Estimates, from a fitted model

# ML-estimated Debye temperature [K]
Sr2Cr3(AsCl)2 254
MnNbTiN₃ 628
ZnGdPd 211
Li0.88Ta3Se0.14N3.86 436
SbAgS₂O₇ [No. 63] 250
Li₀.₂₉₄Cu₀.₀₀₆NbS₂ 319
PrV₂Si₂Co 424
Ce₀.₉Gd₀.₁MnGe 277
FeLiN 481
Fe₂CsAsSb 223
Cr₃GdCa₃Ge₃O₁₅ 549
Fe₅La₃O₁₂ 460
LaOs2Al8.766Ge0.974 [Cmcm] 409
Ba0.92Ni4Sb2.11Sn9.89 [Im-3] 252
Sn₂DyAs₂ [No. 166] 234
CeP₄Ru 448
BaCo₀.₇Fe₁.₃Se₂S 223
PrSiCo₂ 310
Cs2BaGeSe4 141
RuZr₂ 260
HgGe 131
Mn₂CeGe₂C 377
Mg6Ga3Si3P3N16 738
InAg₂Y₂ [No. 127] 225